# Output of a DFT surrogate for materials that may not exist (not simulated directly)

TiB in contact with InAlAs2(001) by ML-r²SCAN with HSE06 band edges (remark: this method failed a lab check) => barrier height ΦBn 0.53 eV
Ta2B on diamond(001) by ML-r²SCAN with HSE06 band edges (remark: this method failed a lab check) => barrier height ΦBn 3.98 eV
HfSi in contact with GaN(10-10) by ML-r²SCAN with HSE06 band edges (remark: this method failed a lab check) => barrier height ΦBn 0.70 eV
Hf5Ga3 in contact with InGaAs2(001) by ML-r²SCAN with HSE06 band edges (remark: this method failed a lab check) => barrier height ΦBn -0.10 eV
NbRh3 in contact with 3C-SiC(110) by ML-r²SCAN with HSE06 band edges (remark: this method failed a lab check) => barrier height ΦBn 0.76 eV
Lu3Si5 in contact with diamond(100) by ML-r²SCAN with HSE06 band edges (remark: this method failed a lab check) => barrier height ΦBn 4.35 eV
Rh3Se8 in contact with SiGe(110) by ML-r²SCAN with HSE06 band edges (remark: this method failed a lab check) => barrier height ΦBn 0.55 eV
Mo2B in contact with O-terminated diamond(100) by ML-r²SCAN with HSE06 band edges (remark: this method failed a lab check) => barrier height ΦBn 2.95 eV